A fitted model's guesses (not first-principles results).

SrGeSe2 (Pm) by ML-r2SCAN+rVV10 => gap slope with pressure -20 meV/GPa
SnMgSc$_2$Se$_5$ (Cmc2$_1$) by ML-r2SCAN+rVV10 => gap slope with pressure -71 meV/GPa